Estimated by a model fitted to DFT

We ran surrogate DFT-HSE06 on a Li–Na defect pair (Li$_{\mathrm{i}}$–Na$_{\mathrm{i}}$) in monoclinic HfO$_2$ and found that its binding energy of the complex for neutral defects (positive if bound) is 0.74 eV.